Estimated by a model fitted to DFT

| Compound | Symmetry | System | Functional | Migration barrier [eV] |
|---|---|---|---|---|
| SiGe | F-43m | Ni migration by the interstitial mechanism, ordered zinc-blende, charge +1 | ML-HSE06 | 0.36 |